Sc16HgGe11 in P-4 | ML-r²SCAN | ΔHf: -0.86 eV atom⁻¹
ScIr2 in Imma, (011) facet | ML-r²SCAN | γ_surf: 2.21 J/m2
SnMo2O8 in P213 | ML-r²SCAN | electron band mass: 6.0 mₑ
CrGa4FeBi2O12 in C2/c | ML-r2SCAN+U and HSE06 | ε∞: 4.48
PtSnSi in R-3m | ML-r2SCAN+rVV10 | ΔHf: -0.42 eV atom⁻¹
InP (indium phosphide) in P6_3mc, substitutional gallium on the indium site | an ML model of the study of a defect (r2SCAN, against HSE06's band edges) (remark: further charges may be stable) | defect formation enthalpy at mid-gap EF under the growth conditions most favourable to the defect: 0.04 eV
Cu2Hg2RuAu4 in C2 | ML-r²SCAN | estimated band gap: 0.00 eV
In0.1875Al0.125Ga0.6875Sb/In0.625Al0.1875Ga0.1875As0.75Sb0.25 on GaSb(001) | ML-HSE06 with spin–orbit coupling (remark: this method failed a lab check) | valence-band offset (first layer minus the second layer): 0.44 eV
Al11O15N in P1, substitutional carbon on the nitrogen site | ML-r2SCAN with HSE06 band edges (remark: further charges may be stable) | (0/1+) donor level above the valence band: 1.68 eV
TiN (001) on an O-terminated PdCoO2 (0001) substrate | ML-r2SCAN+rVV10 (remark: this method failed a lab check) | work of separation: 2.94 J/m2
C6H6BrNO in P2_1/c | ML-r2SCAN+rVV10 | bulk modulus: 13.8 GPa
interface between Bi3Cu and a-Al2O3 | ML-r²SCAN (remark: a learned potential made the glass; this method failed a lab check) | effective work function (EWF): 4.36 eV